Surrogate-model predictions

| Compound | Case | Theory | Pairing energy (positive = bound) for neutral pair from neutral constituents [eV] |
|---|---|---|---|
| GaN (gallium nitride) | substitutional Hf impurity at the Ga site next to interstitial vanadium | ML-estimated HSE06 | 0.59 |